Estimated by a model fitted to DFT

We ran ML-estimated r2SCAN+rVV10 on Rb₂Se₃(110) on top of Mg₃Sb₂(0001) and found that its W_sep is 0.58 J m-2.
We ran ML-estimated r2SCAN+rVV10 on Pnma PbBr2(001) on P63/mmc WS2(0001) and found that its W_sep is 0.24 J m-2.
When R-3m MoB2(10-14) on Pm-3m LaB6(111) is calculated with ML-estimated r2SCAN+rVV10, the W_sep is 2.32 J m-2.
We ran ML-estimated r2SCAN+rVV10 on Mg(0001) on ZrSi2(001) (C49 structure) (remark: this method has passed no lab check, and failed one on pairs that react) and found that its W_sep is 1.89 J m-2.
When MnSb(101̄1) on top of trigonal La₂O₃(0001) is calculated with ML-estimated r2SCAN+rVV10 (remark: this method failed a lab check: work of separation), the W_sep is 1.18 J m-2.
We ran ML-estimated r2SCAN+rVV10 on TiAl₃(001) on top of ZnGa₂Te₄(100) (remark: this method failed a lab check: work of separation) and found that its W_sep is 1.28 J m-2.
We ran ML-estimated r2SCAN+rVV10 on YSb(100) on top of TiN(100) and found that its W_sep is 0.95 J m-2.
When I41md NbP(001) on P6422 TaSi2(10-11) is calculated with ML-estimated r2SCAN+rVV10, the W_sep is 4.02 J m-2.